ML-r2SCAN+rVV10 gives amorphous In₂₁C₅₁H₂₈ (at.%, 2.550 g/cm3) (remark: a learned potential made the glass) an elastic modulus of 203 GPa. ML-HSE06 + spin-orbit coupling predicts that the InₓGa₁₋ₓAs (x = 0.375)/AlₓGa₁₋ₓAs (x = 0.75) interface, coherently strained to (110)-oriented GaAs (remark: this method failed a lab check) has a CBO (Al₀.₇₅Ga₀.₂₅As − In₀.₃₇₅Ga₀.₆₂₅As) of 0.50 eV. an ML model of the study of adsorption in HSE06+D4 (starting from r2SCAN's structures) predicts that the (112) surface of Mg2Pd8Sb (C2/m) has a ΔE_H* (HSE06+D4) of -0.69 eV. ML-r2SCAN predicts that Al2 O7 Sb2 Sr1 (R-3, no. 148) has a hole mass of 2.81 m₀. ML-HSE06 + spin-orbit coupling predicts that the HgₓCd₁₋ₓSe (x = 0.5)/InₓAl₁₋ₓSb (x = 0.125) interface, coherently strained to (001)-oriented GaSb (remark: this method failed a lab check) has a VBO (Hg₀.₅Cd₀.₅Se − In₀.₁₂₅Al₀.₈₇₅Sb) of -0.79 eV. ML-r2SCANh predicts that AgPdAsO6 (P-31c) has a static ε_r of 20.7. ML-r2SCANh predicts that Ge1 O8 Pb6 (F-43m, no. 216) has an electronic dielectric constant of 4.64. ML-HSE06 predicts that the B1 Lu12 O42 P1 Zr10(110) surface (Cm, no. 8) (from the bulk band edges) has an ionization potential (IP) of 7.12 eV. ML-r2SCAN with hybrid band edges predicts that 4H-SiC covered by Mg₀.₇Ga₀.₃O₁.₁₅ (remark: a learned potential made the glass; this method failed a lab check) has a CBO (Mg₀.₇Ga₀.₃O₁.₁₅ − 4H-SiC) of -0.47 eV. ML-HSE06 + spin-orbit coupling gives the Hg₀.₆₂₅Cd₀.₃₇₅S₀.₁₂₅Te₀.₈₇₅/Hg₀.₆₈₇₅Cd₀.₃₁₂₅Se₀.₁₈₇₅Te₀.₈₁₂₅ interface, coherently strained to (110)-oriented Zn₀.₀₆₂₅Cd₀.₉₃₇₅Te (remark: this method failed a lab check) a CBO (Hg₀.₆₈₇₅Cd₀.₃₁₂₅Se₀.₁₈₇₅Te₀.₈₁₂₅ − Hg₀.₆₂₅Cd₀.₃₇₅S₀.₁₂₅Te₀.₈₇₅) of -0.11 eV. ML-r2SCAN+rVV10 with HSE06 band edges predicts that P21/m TaSe3(001) on I41/a CaWO4(001) (remark: this method failed a lab check) has a Φ_Bn of 2.38 eV. ML-r2SCAN+U predicts that the neutral v_O defect in Co1 Nb2 O13 Ti1 V2 (Cc, no. 9) (O-rich chemical potentials) has a ΔE_f of 3.77 eV. ML-HSE06 predicts that Bi2O2(TeO3) (Aem2) has an electronic dielectric constant of 4.86. ML-HSE06 predicts that In1 Li1 S1 Se1 (P-3m1, no. 164) has an electronic dielectric constant of 5.23. ML-r2SCAN predicts that Li4 Si1 Zn2 (P2₁2₁2, no. 18) has a bulk modulus B_0 of 43.6 GPa. ML-r2SCAN predicts that Nb₃W in contact with SiO₂ (remark: a learned potential made the glass) has a work of adhesion W_ad for rigid separation of 2.31 J m⁻². ML-r2SCAN gives an isolated Pd solute atom in Sb (Fm-3m, no. 225) an enthalpy of dissolution of the solute from its elemental form of -0.42 eV. ML-HSE06 on a learned potential's paths predicts that migration of the barium interstitial in Al2 Ba3 O6 (I4/mmm, no. 139) (ion charge: 2, path: the easiest) has an E_mig of 0.83 eV. ML-r2SCAN predicts that C1 Sc1 Tl1 (R-3m, no. 166) has a bulk modulus B_0 of 73 GPa. ML-r2SCAN predicts that O12 Pb1 Rb2 Te3 (R-3m, no. 166) has a CBM effective mass of 0.36 m₀. ML-r2SCAN+U gives Li2 Ni4 O11 Rb9 (Cmc2₁, no. 36) an electronic dielectric constant of 3.43. ML-r2SCAN with HSE06 band edges predicts that VNi₃ on top of InGaP₂(001) (remark: this method failed a lab check) has a Φ_Bn of 0.84 eV. ML-r2SCAN with HSE06 band edges gives VB₂ on top of GaN(000-1) (remark: this method failed a lab check) a Φ_Bn of 0.63 eV. ML-r2SCAN with HSE06 band edges predicts that NbB₂ on top of SiGe(110) (remark: this method failed a lab check) has a Φ_Bn of 0.63 eV. ML-r2SCAN+rVV10 gives a film of TiB(001) (Pnma) on MgAl₂O₄(111) (Fd-3m), coincidence cell 2 (remark: this method failed a lab check) a work of separation of 3.40 J m⁻². ML-r2SCAN with HSE06's shift gives amorphous Te₂₁Se₇₉ (at.%) (remark: a learned potential made the glass; this method failed a lab check) an estimated Tauc optical gap of 1.06 eV. ML-r2SCAN gives N in Ti at 500 K a grain boundary segregation free energy of -0.08 eV. ML-r2SCAN gives the Be1 Mg1 O3 Zn1(100) surface (Pmn2₁, no. 31) a surface energy γ of 1.25 J m⁻². ML-r2SCAN gives I1 Ni1 O6 Tl1 (P312, no. 149) an electronic dielectric constant of 5.93. ML-HSE06 gives the As_S defect in Ho1 La1 S3 (P2₁/m, no. 11) (remark: further charges may be stable; 4f levels left out) an acceptor ionization energy (0/-) of 0.87 eV. ML-HSE06 gives amorphous Si₀.₅₄Al₀.₄₆O₀.₈₈N₀.₅₉ (remark: a learned potential made the glass) an estimated bandgap with tail states of 4.37 eV. ML-HSE06 gives amorphous Y26Si4Se70 (remark: a learned potential made the glass) an estimated band gap excluding tail states of 2.55 eV.